Machine-learning estimates, not calculations

Within estimated r²SCAN+rVV10, cubic LuRh2(100) covered by hexagonal Ti(0001) is found to have a work per unit area to separate the interface into two free surfaces of 4.68 J m-2.